Calculated results with some random noise added

## monoclinic zirconium dioxide in #14, pair made of H in an interstitial position and interstitial O
approximate HSE results
charge-state transition level (2+/+) referenced to the VBM: 0.39 eV

## ordered Hf0.5Zr0.5O2 in #7, pair made of Ta replacing Hf and a Zr vacancy, an ordered alloy
approximate HSE results
remark: Ta_Hf–v_Zr(+1) can rearrange into a lower defect; the host may rearrange around Ta_Hf–v_Zr(+1); Ta_Hf–v_Zr can rearrange into a lower defect; v_Zr(0) can rearrange into a lower defect; the host may rearrange around v_Zr(0); v_Zr can rearrange into a lower defect
pairing energy (isolated defects minus complex) for Ta_Hf^{+} + V_Zr^{0} → (Ta_Hf-V_Zr)^{+}: 0.67 eV

## cubic Sc2O3 in Ia-3, N on O's site next to a vacancy of O
approximate HSE results
pairing energy (isolated defects minus complex) for N_O^{-} + V_O^{2+} → (N_O-V_O)^{+}: 1.09 eV

## ZnO in P63mc, Ca migration by the vacancy mechanism, wurtzite, on Zn's site, paired with a vacancy of Zn, charge -2
approximate HSE results
energy barrier for migration within the (0 0 1) plane: 1.01 eV